CoV(PO4)2 in P21/m, no. 11 | ML-r2SCAN+U | electron effective mass: 7.5 m_e
amorphous Ge18Sb9As13Se60 | ML-r2SCAN+D3 (remark: a learned potential made the glass) | predicted electronic gap not counting tail states: 1.71 eV
Ga2GeSe4 in C2/m | ML-HSE06 hybrid DFT | predicted bandgap: 0.55 eV
PdAl in Cmmm, (311) surface | ML-r2SCAN meta-GGA | WF: 4.65 eV